Estimated by a model fitted to DFT

Formula	Theory	Remark	Result
V₂AlC(0001) on ThRh₃(110)	ML-predicted r2SCAN+rVV10	-	interface separation energy 5.12 J m⁻²
Dy(0001) on Cu₂ZnSiS₄(010)	ML-predicted r2SCAN+rVV10	this method failed a lab check: work of separation	interface separation energy 1.92 J m⁻²
Nb₃B₄(001) on Nb₃S₄(10-10)	ML-predicted r2SCAN+rVV10	-	interface separation energy 2.89 J m⁻²
P63/m Ti3Se4(10-10) on Pnma YAlO3(100)	ML-predicted r2SCAN+rVV10	this method failed a lab check: work of separation	interface separation energy 1.49 J m⁻²
NiAl(110) on Mg₃Sb₂(0001)	ML-predicted r2SCAN+rVV10	this method failed a lab check: work of separation	interface separation energy 1.33 J m⁻²
V₃Si(110) on TbMg(111)	ML-predicted r2SCAN+rVV10	-	interface separation energy 3.05 J m⁻²
Pnma SrZnO2(001) on Ibam SiSe2(100)	ML-predicted r2SCAN+rVV10	-	interface separation energy 0.26 J m⁻²
LaCu₂(10-11) on NbAu₂(10-10)	ML-predicted r2SCAN+rVV10	-	interface separation energy 3.1 J m⁻²
WB₂(10-12) on NiB(010)	ML-predicted r2SCAN+rVV10	-	interface separation energy 3.65 J m⁻²
P21212 Pd7Se4(100) on Pm-3m YbHg(100)	ML-predicted r2SCAN+rVV10	-	interface separation energy 3.29 J m⁻²
I4/mcm Ir3Si(110) on I41/a BaMoO4(112)	ML-predicted r2SCAN+rVV10	this method failed a lab check: work of separation	interface separation energy 1.23 J m⁻²
HoTl(110) on RuO₂(101)	ML-predicted r2SCAN+rVV10	-	interface separation energy 3.49 J m⁻²
R-3m NaHF2(01-12) on Pnma PbBr2(001)	ML-predicted r2SCAN+rVV10	-	interface separation energy 0.28 J m⁻²
P6/mmm LaGa2(0001) on Fm-3m Ir(110)	ML-predicted r2SCAN+rVV10	-	interface separation energy 4.27 J m⁻²
VN(100) on W₂B(211)	ML-predicted r2SCAN+rVV10	-	interface separation energy 2.87 J m⁻²
SnO₂(110) on Ca₃SiO(001)	ML-predicted r2SCAN+rVV10	-	interface separation energy 2.24 J m⁻²
Ca(001) on TaN-ended TaN(0001) (ε-TaN structure)	ML-predicted r2SCAN+rVV10	this method has passed no lab check, and failed one on pairs that react	work of interfacial separation per unit area 3.05 J m⁻²
F-43m YPtSb(110) on F-43m TiNiSn(110)	ML-predicted r2SCAN+rVV10	-	interface separation energy 2.3 J m⁻²
Pnma SrGd2O4(001) on F-43m BeTe(110)	ML-predicted r2SCAN+rVV10	-	interface separation energy 0.73 J m⁻²
CoAl(100) on ZnAs₂(100)	ML-predicted r2SCAN+rVV10	this method failed a lab check: work of separation	interface separation energy 3.13 J m⁻²
P42/mnm NiF2(100) on Pbca HfO2(001)	ML-predicted r2SCAN+rVV10	-	interface separation energy 1.74 J m⁻²
Pt₂B(0001) on Li₂PdO₂(011)	ML-predicted r2SCAN+rVV10	this method failed a lab check: work of separation	interface separation energy 1.24 J m⁻²
P213 PtAl(100) on Cmcm ZrGe2(010)	ML-predicted r2SCAN+rVV10	-	interface separation energy 2.5 J m⁻²
Zn₂SnO₄(100) [spinel (110)] on ScNiSb(110)	ML-predicted r2SCAN+rVV10	-	interface separation energy 2.42 J m⁻²
VIr₃(100) on GeSb₂Te₄(0001)	ML-predicted r2SCAN+rVV10	this method failed a lab check: work of separation	interface separation energy 2.14 J m⁻²
Pm-3n Nb3Pt(100) on Fm-3m Rh(100)	ML-predicted r2SCAN+rVV10	-	interface separation energy 5.9 J m⁻²
monoclinic MoO₂(10-1) on SrHg(111)	ML-predicted r2SCAN+rVV10	-	interface separation energy 1.94 J m⁻²
TaC(100) on Y₂Ge₂O₇(001)	ML-predicted r2SCAN+rVV10	this method failed a lab check: work of separation	interface separation energy 1.39 J m⁻²
YB₆(111) on Ge₂ON₂(100)	ML-predicted r2SCAN+rVV10	this method failed a lab check: work of separation	interface separation energy 2.56 J m⁻²
SrGa₄(112) on InBr(010)	ML-predicted r2SCAN+rVV10	this method failed a lab check: work of separation	interface separation energy 0.65 J m⁻²
Fd-3m HfW2(110) on Immm CsS(101)	ML-predicted r2SCAN+rVV10	this method failed a lab check: work of separation	interface separation energy 1.3 J m⁻²
BaCeO₃(001) on InGaSb₂(100) [zincblende (110)]	ML-predicted r2SCAN+rVV10	-	interface separation energy 1.12 J m⁻²